Estimates, from a fitted model

Columns: ML-estimated mean atomic volume [Å³]; ML-estimated formation enthalpy [eV/atom]; ML-estimated bulk modulus [GPa]; ML-estimated Debye temperature [K]
ZrH₁₃C₄ClBr₅N: 14.9 -0.54 10.2 180
FeHMo₂S₈: 21 -0.48 24.4 240
La0.2Sr1.8MnO4: 13.1 -2.8 131 470
CsH₂N₄S₄: 18.4 0.06 11.0 180
Sc3PdH4: 11.1 -0.74 97 470
F₆Ni₃W (Fm3̄m, No. 225): 11.9 -1.9 101 320
Al₄B₉Se₉: 17.5 -0.56 45.9 360
GaS2 (Pnma): 22 -0.72 30.7 270
Br₅C₄H₁₂Ni₂Sb: 14.8 -0.24 11.3 180
O₂Sb₂Sn₃Sr₂: 25 -1.3 45.5 190
RbAgTiO3: 16.3 -2.2 64 270
Sr₂Ni₀.₀₃H₆Co₀.₉₇O₆ (P2₁/c, No. 14): 9.5 -1.7 51 390
GeHg₄Se₆: 26 -0.26 39.1 150
Br₄Er₅H₉IMg₂O₂: 16.6 -1.6 38.1 250
ClNdO₉V₂: 14.7 -2.2 54 330
rubidium perbromate: 18.1 -0.50 17.0 190
H₂O₁₇S₃Se₂Tb₂: 12.5 -1.9 55 330
C3H6P4O3: 12.4 -0.40 9.9 260
H2C6I2ClF: 17.8 -0.01 10.0 160
Cl₉Fe₃O₃₃P₄: 15.2 -0.78 24.9 290
KO₂Rh: 12.8 -1.3 127 440
Bi₂Cu₂O₅Se₂Sr₃: 17.5 -1.8 71 260
LiCu7MoS5ClO24: 12.6 -1.4 51 370
Br₆DyNa₃: 31 -2.0 16.2 160